Estimates, from a fitted model

For each compound: ML-estimated modulus of compression [GPa]; ML-estimated shear modulus [gigapascals]; ML-estimated melting point [K]; ML-estimated thermal conductivity λ [W/(m K)]; ML-estimated atomic volume [Å³]
PrBiO3, 90 39.0 1662 1.3 16.04
FeH2 (ferrous hydride) [P42/mnm, no. 136], 120 70 929 22 6.23
Mg0.92Fe0.08O [Fm-3m], 170 116 2388 10 9.50
Ba3O2Cl2, 46 19.6 1467 1.3 25.4
ErCu7.65Ga4.35 [I4/mmm, no. 139], 120 53 1144 27 13.97
Ni4Sb9.56Sn2.44, 80 40.3 940 18 22.7
Eu(OsAs3)4, 140 76 1614 3.8 18.40
CsLiCoF5, 26 14.7 857 1.3 15.59